Within ML-r2SCAN+rVV10, amorphous Si68Mo15O17 at 2.335 g/cm³ (remark: a learned potential made the glass) is found to have a formation energy of -0.48 eV/atom.